| Formula | Space group | Method | Remark | Result |
|---|---|---|---|---|
| KNbO₃/PbSnO₃ heterojunction on a (001) LaInO₃ substrate | - | an ML model of a dielectric-dependent hybrid + spin-orbit coupling | this method failed a lab check | hole barrier from the first layer into the second -0.16 eV |
| a-Ge₄₉Se₁₉S₃₂ (at.%) | - | an ML model of a learned potential | - | density 3.95 g/cm³ |
| KNiBO₃ | C2/c, no. 15 | ML-r2SCAN+U | - | predicted band gap 2.91 eV |
| Sr0.5Ca0.5TiO3/PbTiO3 on SrTiO3(001) | - | an ML model of a dielectric-dependent hybrid + spin-orbit coupling | this method failed a lab check | electron barrier from the first layer into the second -0.20 eV |